compound	space group	system	theory	remark	result
Ca1 Li1 O6 Sr1 V1	P-1, triclinic	-	ML-r2SCAN	-	clamped-ion dielectric permittivity ε(∞) 3.49
Ba2 Pt1 Ru2	R-3m, rhombohedral	-	ML-r2SCAN	-	ħω_p 2.85 eV
CsCaYCo6As6	P3m1	-	ML-PBEsol	-	rigidity modulus 39.4 GPa
Ca2AgZn	R3m	-	ML-r2SCAN+rVV10	-	ħω_p 5.03 eV
ZrSi₂(010) on a Ti₅Si₄(001) substrate	-	-	ML-r2SCAN+rVV10	this method failed a lab check	separation work 3.73 J m-2
Ag1 In2	I4/mcm, tetragonal	Ag_In + In_Ag antisite pair, charge: 0	ML-r2SCAN	-	E_f (close antisite pair) 0.53 eV
Al15 Ge3 Mn2 Ni12 Y4	C2/m, monoclinic	-	ML-r2SCAN	-	predicted energy band gap 0.00 eV
Cu23 O24 Sr1	P321, trigonal	-	ML-r2SCAN+U	-	conduction-band effective mass 3.1 m0